Output of a DFT surrogate for possibly hypothetical materials (not calculations):

compound; symmetry; functional; remark; estimated Eg [eV]
MoO5; Cmmm, no. 65; ML-hybrid DFT (HSE06); -; 1.34
ReOCl4; I4/m; ML-hybrid DFT (HSE06); -; 1.74
NaSiTeS; P21; ML-G0W0 with spin-orbit coupling; -; 3.01
CuIn2PSe2; I-4m2; ML-DD-r2SCANH with spin-orbit coupling; -; 0.61
LiInS2O8; C2/m, no. 12; ML-hybrid DFT (HSE06); -; 5.70
PbCaLi2Se4; I-42m, no. 121; ML-hybrid DFT (HSE06); -; 1.66
O28H34N4; Fmm2, no. 42; ML-hybrid DFT (HSE06); -; 3.99
F10H20N2O6; Cm, no. 8; ML-hybrid DFT (HSE06); -; 8.11
Rh15Ni2CoCa6O32; C2, no. 5; ML-hybrid DFT (HSE06); -; 2.29
Zr2Ca2O5Cl2; Pmna, no. 53; ML-hybrid DFT (HSE06); -; 5.81
Tl2TiO4; Cc, no. 9; ML-hybrid DFT (HSE06); -; 2.69
Fe2B4Si5O18; Cccm, no. 66; ML-hybrid DFT (HSE06); -; 4.37
Si2H10F2N2; P21/c, no. 14; ML-hybrid DFT (HSE06); -; 6.81
K3Cr3Se4S2; P2/c; ML-hybrid DFT (HSE06); -; 1.68
Ni3Ta4S16; C2/m, no. 12; ML-hybrid DFT (HSE06); -; 0.00
SnSrF4; P4/nmm, no. 129; ML-hybrid DFT (HSE06); -; 4.38
ordered In0.5GaAl0.5O3; C2/c, no. 15; ML-HSEsol; -; 3.85
AgZnScTe3; R3m; ML-hybrid DFT (HSE06); -; 1.23
Sc2Rb3Sb3; Cmcm, no. 63; ML-hybrid DFT (HSE06); -; 1.25
ordered Mg2Sn0.5Ge0.5S4; P21, no. 4; ML-hybrid DFT (HSE06); -; 3.06
HfK2S3; Pna21, no. 33; ML-hybrid DFT (HSE06); -; 3.21
V2OF5; Pc, no. 7; ML-hybrid DFT (HSE06); -; 2.73
Mg2ScAlO5; R3m; ML-hybrid DFT (HSE06); -; 5.56
Ga2PdP2; P63/mmc, no. 194; ML-hybrid DFT (HSE06); -; 0.00
LuGeSe3; P21/c; ML-hybrid DFT (HSE06); -; 2.18
Y2Si3P2N2O3; P21, no. 4; ML-hybrid DFT (HSE06); -; 2.74
C12H8FeN2; P21/m, no. 11; ML-hybrid DFT (HSE06); -; 3.42
Tl2KIF2; P21/m, no. 11; ML-hybrid DFT (HSE06); -; 3.62
MoUHfO8; P21, no. 4; ML-hybrid DFT (HSE06); -; 3.85
BeBaSe2; Pnma, no. 62; ML-hybrid DFT (HSE06); -; 2.81
DyLiGe; P63mc, no. 186; ML-hybrid DFT (HSE06); 4f levels left out; 0.00
V7Ti4CuO28; P1, no. 1; ML-hybrid DFT (HSE06); -; 1.87